Values estimated by a neural network

When Ti3B2N2 (R-3m) is calculated with ML-r2SCAN meta-GGA, the lowest plasmon excitation energy is 16.3 eV.

We ran ML-r2SCAN meta-GGA on the cesium lanthanum zinc fluoride Cs₂LaZn₃F₁₂ (R3̄m, no. 166) and found that its lowest plasmon excitation energy is 1.1 eV.

When Sr₂IrSbZn (Imm2, no. 44) is calculated with ML-r2SCAN meta-GGA, the lowest plasmon excitation energy is 11.5 eV.

When the tantalum hafnium boride Ta₂HfB₆ (P6/mmm, no. 191) is calculated with ML-r2SCAN meta-GGA, the lowest plasmon excitation energy is 23.4 eV.

When intermetallic La₂Pt₄Y₃Ga (P4̄m2, no. 115) is calculated with ML-r2SCAN meta-GGA, the lowest plasmon excitation energy is 12.0 eV.

We ran ML-r2SCAN meta-GGA on the calcium copper silicide Ca₂CuSi (Pca2₁, no. 29) and found that its lowest plasmon excitation energy is 12.1 eV.

When Ca2Al4Ge3Bi (P-4m2) is calculated with ML-r2SCAN meta-GGA, the lowest plasmon excitation energy is 14.1 eV.

When intermetallic NbFeIr₂ (P4/mmm, no. 123) is calculated with ML-r2SCAN meta-GGA, the lowest plasmon excitation energy is 14.2 eV.

We ran ML-r2SCAN meta-GGA on intermetallic La₆Pt₅Al₇ (P6₃/mcm, no. 193) and found that its lowest plasmon excitation energy is 13.3 eV.

When La₂Cu₁₄Ge₅SbP₂ (P4mm, no. 99) is calculated with ML-r2SCAN meta-GGA, the lowest plasmon excitation energy is 15.2 eV.

When Ni2GeGa5 (Immm) is calculated with ML-r2SCAN meta-GGA, the lowest plasmon excitation energy is 15.4 eV.

We ran ML-r2SCAN meta-GGA on intermetallic BaLa₂Ir₉ (R3̄m, no. 166) and found that its lowest plasmon excitation energy is 13.5 eV.

We ran ML-r2SCAN meta-GGA on Sr2Pd4TlSb3 (P-4m2) and found that its lowest plasmon excitation energy is 12.0 eV.

We ran ML-r2SCAN meta-GGA on LaMg₃Al₆In₂Cu₆ (P4/nmm, no. 129) and found that its lowest plasmon excitation energy is 13.4 eV.

When intermetallic SrPd₆Ag₆ (Immm, no. 71) is calculated with ML-r2SCAN meta-GGA, the lowest plasmon excitation energy is 7.1 eV.

When Gd4RhIn (F-43m) is calculated with ML-r2SCAN meta-GGA, the lowest plasmon excitation energy is 12.4 eV.

We ran ML-r2SCAN meta-GGA on the niobium rhodium arsenide Nb₅Rh₆As (Immm, no. 71) and found that its lowest plasmon excitation energy is 15.3 eV.

When NiAlOSe (P4/nmm, no. 129) is calculated with ML-r2SCAN meta-GGA, the lowest plasmon excitation energy is 11.4 eV.

When the nickel platinum antimonide NiPtSb₄ (P2₁/c, no. 14) is calculated with ML-r2SCAN meta-GGA, the lowest plasmon excitation energy is 17.5 eV.

We ran ML-r2SCAN meta-GGA on the strontium gallium germanide Sr₂Ga₂Ge (C2/m, no. 12) and found that its lowest plasmon excitation energy is 12.0 eV.

When La12Sb2Te7Pb3 (R-3m) is calculated with ML-r2SCAN+rVV10, the lowest plasmon excitation energy is 11.3 eV.

We ran ML-r2SCAN+rVV10 on Sr3Y4S8 (C2/m) and found that its lowest plasmon excitation energy is 1.7 eV.

We ran ML-r2SCAN meta-GGA on CaPdGe2 (Immm) and found that its lowest plasmon excitation energy is 14.6 eV.

When intermetallic Ca₂Al₂₂Cr₄W₇ (P3, no. 143) is calculated with ML-r2SCAN meta-GGA, the lowest plasmon excitation energy is 18.0 eV.

We ran ML-r2SCAN meta-GGA on Sr₃MgZrAl₅Ge₃ (P6̄2m, no. 189) and found that its lowest plasmon excitation energy is 13.5 eV.

We ran ML-r2SCAN meta-GGA on intermetallic SrYBi₄Au₄ (P2/m, no. 10) and found that its lowest plasmon excitation energy is 11.6 eV.

We ran ML-r2SCAN meta-GGA on Mg2ScAl2ZnAu2 (Pmmn) and found that its lowest plasmon excitation energy is 13.3 eV.

We ran ML-r2SCAN meta-GGA on intermetallic Y₂Pd₂Pt₃ (C2/c, no. 15) and found that its lowest plasmon excitation energy is 11.4 eV.

We ran ML-r2SCAN meta-GGA on intermetallic Sr₂Ti₅Ga₅ (Pmmm, no. 47) and found that its lowest plasmon excitation energy is 13.8 eV.

We ran ML-r2SCAN meta-GGA on intermetallic Mg₂Al₇Ag₁₁ (C2/m, no. 12) and found that its lowest plasmon excitation energy is 10.5 eV.

When the copper palladium telluride CuPd₅Te₈ (F4̄3m, no. 216) is calculated with ML-r2SCAN meta-GGA, the lowest plasmon excitation energy is 16.9 eV.

When intermetallic TaNbCo₈Bi₂ (I4̄2m, no. 121) is calculated with ML-r2SCAN meta-GGA, the lowest plasmon excitation energy is 17.4 eV.